Properties predicted by machine learning for materials that may not exist (not first-principles results):

Formula & Symmetry & System & Theory & Result \\
\hline
BeZn2S6 & I-4 & - & ML-r2SCAN+rVV10 & mean κ$_{lat}$ at 300 K with no phonon–isotope scattering (r2SCAN phonon BTE) 6.8 W/m-K \\
trigonal Rb$_{4}$PtMo$_{4}$O$_{15}$ & P$\bar{3}$, No. 147 & at T = 300 K & ML-r2SCAN+U & k$_{L}$ (no isotope scattering) 0.66 W/m-K \\
SbB2O3F3 & P21 & at 300 K & ML-r2SCAN meta-GGA & k$_{L}$ (no isotope scattering) 1.65 W/m-K \\
LiCrS2 & P63mc & - & ML-r2SCAN+rVV10 & mean κ$_{lat}$ at 300 K with no phonon–isotope scattering (r2SCAN phonon BTE) 11.6 W/m-K \\
orthorhombic Cd$_{2}$AsI & Pna2$_{1}$, No. 33 & temperature: 300 & ML-r2SCAN+rVV10 & mean κ$_{lat}$ at 300 K with no phonon–isotope scattering (r2SCAN phonon BTE) 0.43 W/m-K \\
monoclinic Ca$_{2}$ZnSbN & P2$_{1}$/m, No. 11 & at T = 300 K & ML-r2SCAN+rVV10 & k$_{L}$ (no isotope scattering) 3.4 W/m-K \\
WON & P21/c & at 300 K & ML-r2SCAN+U & k$_{L}$ (no isotope scattering) 27.4 W/m-K \\
Cu2MnSnTe2S2 & C2 & at 300 K & ML-r2SCAN+rVV10 & k$_{L}$ (no isotope scattering) 4.6 W/m-K \\
orthorhombic CaHo$_{6}$Mg$_{2}$Pd$_{3}$O$_{15}$ & Fdd2, No. 43 & temperature: 300 & ML-r2SCAN meta-GGA & mean κ$_{lat}$ at 300 K with no phonon–isotope scattering (r2SCAN phonon BTE) 3.03 W/m-K \\
monoclinic TlAlSeS$_{2}$ & Cc, No. 9 & temperature: 300 & ML-r2SCAN meta-GGA & mean κ$_{lat}$ at 300 K with no phonon–isotope scattering (r2SCAN phonon BTE) 0.54 W/m-K \\
monoclinic TmTaO$_{4}$ & C2/c, No. 15 & at T = 300 K & ML-r2SCAN meta-GGA & k$_{L}$ (no isotope scattering) 6.0 W/m-K \\
orthorhombic MnCrSbO$_{6}$ & Pbcn, No. 60 & at T = 300 K & ML-r2SCAN+U & k$_{L}$ (no isotope scattering) 23.0 W/m-K \\
Zn14NiBaO16 & Pmmm & at 300 K & ML-r2SCAN+U & k$_{L}$ (no isotope scattering) 5.5 W/m-K \\
triclinic SrVMoO$_{6}$ & P1, No. 1 & at T = 300 K & ML-r2SCAN+U & k$_{L}$ (no isotope scattering) 3.08 W/m-K \\
tetragonal CaAs$_{2}$Se$_{4}$ & P4$_{3}$, No. 78 & - & ML-r2SCAN meta-GGA & mean κ$_{lat}$ at 300 K with no phonon–isotope scattering (r2SCAN phonon BTE) 0.78 W/m-K \\
hexagonal Rb$_{4}$Ba$_{2}$Zn$_{3}$Ni$_{3}$O$_{15}$ & P$\bar{6}$2m, No. 189 & at T = 300 K & ML-r2SCAN+U & k$_{L}$ (no isotope scattering) 1.67 W/m-K \\